Machine-learning estimates, not calculations

{"compound": "PbSb₂O₆(11-20) [P-31m] covered by GeO₂(101) [P4₂/mnm]", "method": "ML-predicted r2SCAN+rVV10", "separation work [J m⁻²]": 1.23}